Estimates, from a fitted model

Columns: ML-estimated Debye temperature θ_D [K]; ML-estimated room-temperature thermal conductivity [W/(cm K)]; ML-estimated volume modulus [gigapascals]; ML-estimated highest phonon frequency [cm-1]; ML-estimated atomic volume [Å³ per atom]
Pr2Ru5B4 | 326, 0.13, 190, 649, 13.92
BaSb | 177, 0.014, 31, 152, 41.2
SmMgNi | 241, 0.14, 56, 252, 21.5
CeAuTi4 | 247, 0.028, 90, 284, 19.79
Cr2Mn3Cu9P7 | 334, 0.028, 120, 386, 13.26
BaYCo2As3 | 291, 0.051, 74, 266, 20.9
Co0.9Mg0.1S | 389, 0.034, 100, 386, 15.17
LuCo0.05Ru1.95 | 256, 0.12, 190, 282, 17.05
Mn2PtMg | 286, 0.18, 100, 269, 15.47